Surrogate-model predictions

With ML-r²SCAN+rVV10, we obtain for Cu3Au(111) on MoN-ended MoN(11−20) (δ-MoN structure) (remark: this method has passed no lab check, and failed one on pairs that react) an ideal work of separation of 2.76 J/m^2.
With ML-r²SCAN+rVV10, we obtain for TaB(001) on a Bi(01$\bar{1}$2) substrate an ideal work of separation of 2.22 J/m^2.
With ML-r²SCAN+rVV10, we obtain for Sb(01$\bar{1}$5) on a CaMoO$_4$(112) substrate (remark: this method failed a lab check: work of separation) an ideal work of separation of 0.33 J/m^2.
Calculations on P-6m2 WC(11-20) on P42/ncm AuBr(001) with ML-r²SCAN+rVV10 (remark: this method failed a lab check: work of separation) yield an ideal work of separation of 1.07 J/m^2.
Calculations on I4/mcm Ta2Si(112) on R-3m LiPb(11-20) with ML-r²SCAN+rVV10 yield an ideal work of separation of 2.06 J/m^2.
Calculations on I4/mmm In(101) on Pnma Ca2SiO4(010) with ML-r²SCAN+rVV10 (remark: this method failed a lab check: work of separation) yield an ideal work of separation of 0.77 J/m^2.
Calculations on Sr$_4$P$_2$O(110) on a Cu$_2$MgSiSe$_4$(010) substrate with ML-r²SCAN+rVV10 yield an ideal work of separation of 0.56 J/m^2.
Calculations on Pm-3m TmIn3(111) on P42/mnm MgSb2O6(001) with ML-r²SCAN+rVV10 (remark: this method failed a lab check: work of separation) yield an ideal work of separation of 3 J/m^2.
With ML-r²SCAN+rVV10, we obtain for YAg(111) on a ZnCN$_2$(110) substrate (remark: this method failed a lab check: work of separation) an ideal work of separation of 1.53 J/m^2.
With ML-r²SCAN+rVV10, we obtain for tetragonal BaTiO$_3$(100) on a Sr$_2$NBr(0001) substrate an ideal work of separation of 0.35 J/m^2.
With ML-r²SCAN+rVV10, we obtain for Ca(100) on a Ru$_4$Si$_3$(001) substrate an ideal work of separation of 2.74 J/m^2.
With ML-r²SCAN+rVV10, we obtain for Li$_3$N(10$\bar{1}$0) on an AlAs(110) substrate an ideal work of separation of 1.53 J/m^2.
With ML-r²SCAN+rVV10, we obtain for P4/nmm ZrSiS(001) on Imma BaPbO3(001) (remark: this method failed a lab check: work of separation) an ideal work of separation of 1.52 J/m^2.
With ML-r²SCAN+rVV10, we obtain for the interface between Pb(111) and MgCO$_3$(10$\bar{1}$4) (remark: this method failed a lab check: a work of adhesion's change between two substrates) an ideal work of separation of 0.33 J/m^2.
Calculations on TaS$_2$(0001) on a LaScO$_3$(001) substrate with ML-r²SCAN+rVV10 (remark: this method failed a lab check: work of separation) yield an ideal work of separation of 0.7 J/m^2.
Calculations on HfS$_3$(001) on a Ba$_2$ZnBi$_2$(010) substrate with ML-r²SCAN+rVV10 yield an ideal work of separation of 0.73 J/m^2.
Calculations on ThSe(100) on a Lu$_2$Si$_2$O$_7$(110) substrate with ML-r²SCAN+rVV10 (remark: this method failed a lab check: work of separation) yield an ideal work of separation of 0.81 J/m^2.
With ML-r²SCAN+rVV10, we obtain for F-43m BeTe(100) on Pnma LaInO3(100) an ideal work of separation of 1.06 J/m^2.
With ML-r²SCAN+rVV10, we obtain for P6/mmm FeSn(0001) on P63/mmc Hf3Al3C5(0001) an ideal work of separation of 2.52 J/m^2.
Calculations on TiAl(110) on a ZrTe$_3$(001) substrate with ML-r²SCAN+rVV10 yield an ideal work of separation of 1.61 J/m^2.
With ML-r²SCAN+rVV10, we obtain for Nb$_3$Sn(111) on a hexagonal ZnS(10$\bar{1}$0) [4H polytype] substrate (remark: this method failed a lab check: work of separation) an ideal work of separation of 2.1 J/m^2.
Calculations on ZrN(100) on a Sc$_4$C$_3$(100) substrate with ML-r²SCAN+rVV10 (remark: this method failed a lab check: work of separation) yield an ideal work of separation of 2.7 J/m^2.
With ML-r²SCAN+rVV10, we obtain for SrPd$_2$(111) on a TiSi$_2$(001) (Fddd) substrate an ideal work of separation of 2.31 J/m^2.
Calculations on Immm V3B4(001) on Pm-3m MgPd(110) with ML-r²SCAN+rVV10 yield an ideal work of separation of 2.95 J/m^2.
With ML-r²SCAN+rVV10, we obtain for V$_8$N(100) on a Zr$_5$Al$_3$C(10$\bar{1}$0) substrate an ideal work of separation of 4.2 J/m^2.
Calculations on TiSi$_2$(010) (Fddd) on an Er(0001) substrate with ML-r²SCAN+rVV10 yield an ideal work of separation of 3.07 J/m^2.
Calculations on Pm-3m MgAg(110) on Im-3m Nb(110) with ML-r²SCAN+rVV10 yield an ideal work of separation of 3.05 J/m^2.
Calculations on the interface between Co(0001) and NaTaO$_3$(010) with ML-r²SCAN+rVV10 (remark: this method failed a lab check: a work of adhesion's change between two substrates) yield an ideal work of separation of 0.55 J/m^2.
With ML-r²SCAN+rVV10, we obtain for P4mm BaTiO3(110) on C2/c BiVO4(11-1) an ideal work of separation of 0.79 J/m^2.
With ML-r²SCAN+rVV10, we obtain for SrPd$_2$(100) on a Ca$_3$WO$_6$(010) substrate (remark: this method failed a lab check: work of separation) an ideal work of separation of 1.33 J/m^2.
With ML-r²SCAN+rVV10, we obtain for Pd(110) on a MgB$_2$(10$\bar{1}$0) substrate an ideal work of separation of 4.51 J/m^2.
Calculations on P63/mmc Ta2AlC(0001) on Cmcm CaAg(010) with ML-r²SCAN+rVV10 yield an ideal work of separation of 2.24 J/m^2.